## Fm-3m RbF(100) on P63/mmc K3As(0001)
ML-r²SCAN+rVV10 with HSE06 band edges results
valence-band edge of the film above that of the substrate: -5.75 eV

## In₃PdCa₄ in P4/mmm, (102) slab
ML-r2SCAN results
surface energy γ: 0.73 J/m2